Machine-learning estimates, not calculations

rutile tin dioxide in P42/mnm, Zn-on-Sn substitution adjacent to a vanadium interstitial defect / estimated HSE / binding energy of the complex ((Zn_Sn–vanadium_i)⁺ formed from Zn_Sn²⁻ + vanadium_i³⁺, positive if bound): 3.79 eV
sinoite (disilicon dinitride oxide), Lu-on-Si substitution adjacent to a H interstitial defect (Lu_Si–H_i) / ML-predicted HSE / binding energy of the complex ((Lu_Si–H_i)²⁻ formed from Lu_Si⁻ + H_i⁻, positive if bound): -0.26 eV
GaAs (gallium arsenide), diffusion of interstitial Bi, q=+1 / ML-HSE / migration barrier: 1.13 eV
ZrSiO4 (zirconium silicate) in I41/amd, La-on-Zr substitution adjacent to a Cl interstitial defect (La_Zr–Cl_i) / surrogate HSE (remark: shallow levels aren't counted) / (−/2−) double acceptor level above the valence band: 4.3 eV
monoclinic HfO2 in P21/c, Br on O's site next to S on O's site / surrogate HSE (remark: shallow levels aren't counted) / (+/−) transition level above the valence band: 5.14 eV
InGaZnO4 in P2/m, Sc on Ga's site next to Y on In's site, an ordered alloy / surrogate HSE / binding energy of the complex (EF at the CBM, positive if bound): 0.05 eV
Rh in Fm-3m, Cd migration by the vacancy mechanism, fcc, on Rh's site, paired with a vacancy of Rh / ML-predicted r²SCAN / migration barrier: 1.95 eV
hexagonal La2O3 in P-3m1, Sr on La's site next to interstitial Ni / ML-predicted HSE / binding energy of the complex ((Sr_La–Ni_i)⁰ formed from Sr_La⁻ + Ni_i⁺, positive if bound): 0.38 eV
beta-silicon nitride, In-on-Si substitution adjacent to a Na-on-Si substitution (In_Si–Na_Si) / surrogate HSE / binding energy of the complex (EF at the VBM, positive if bound): 0.82 eV
theta-alumina, As-on-Al substitution adjacent to a Fe interstitial defect (As_Al–Fe_i) / ML-estimated HSE / binding energy of the complex ((As_Al–Fe_i)²⁺ formed from As_Al⁺ + Fe_i⁺, positive if bound): -0.05 eV
wurtzite GaN in P63mc, Se on N's site next to interstitial N / estimated HSE (remark: shallow levels aren't counted) / (2+/+) double donor level above the valence band: 0.95 eV
TiO2 in P42/mnm, F migration by the interstitial mechanism, rutile, charge -1 / ML-HSE / migration barrier: 0.58 eV
bixbyite indium oxide in Ia-3, diffusion of interstitial P, q=+3 / ML-HSE / migration barrier: 1.61 eV
Si (silicon), substitutional Bi adjacent to substitutional Re (Bi_Si–Re_Si) / surrogate HSE / binding energy of the complex (EF at midgap, positive if bound): 0.11 eV
cubic Sc2O3 in Ia-3, C on Sc's site next to interstitial Li / estimated HSE / binding energy of the complex (EF at midgap, positive if bound): 0.73 eV
zinc-blende silicon carbide, vanadium-on-C substitution adjacent to a Cr interstitial defect / surrogate HSE (remark: shallow levels aren't counted) / (3+/2+) triple donor level above the valence band: 0.51 eV
HfZrO4 (HZO) in Pc, C-on-O substitution adjacent to a Sr-on-Zr substitution (C_O–Sr_Zr), alloy in an ordered configuration / ML-estimated HSE (remark: shallow levels aren't counted) / (0/−) acceptor level above the valence band: 3.44 eV
ZnTe in F-43m, Se migration by the interstitial mechanism, zinc-blende, charge +1 / ML-estimated r²SCAN / migration barrier: 0.62 eV
wurtzite beryllium oxide in P63mc, diffusion of interstitial W, q=+2 / estimated r²SCAN / migration barrier: 2.11 eV
ZnO (zinc oxide), Ge-on-Zn substitution adjacent to a Li interstitial defect (Ge_Zn–Li_i) / ML-HSE (remark: shallow levels aren't counted) / (3+/+) transition level above the valence band: 1.89 eV
InP (indium phosphide), vacancy-mediated Sr diffusion on the In sublattice, q=-4 / ML-estimated HSE / migration barrier: 2.08 eV
rhombohedral lanthanum aluminate in R-3c, As-on-O substitution adjacent to a Hf-on-Al substitution (As_O–Hf_Al) / estimated HSE / binding energy of the complex (EF at the CBM, positive if bound): 0.31 eV
AlN (aluminum nitride), Ca-on-Al substitution adjacent to a Li interstitial defect (Ca_Al–Li_i) / surrogate HSE / binding energy of the complex (EF at the VBM, positive if bound): 0.03 eV
CuAu-I ordered InGaAs2, Al-on-In substitution adjacent to a Ni-on-Ga substitution (Al_In–Ni_Ga), alloy in an ordered configuration / ML-estimated HSE / binding energy of the complex (neutral pair from neutral constituents, positive if bound): -0.04 eV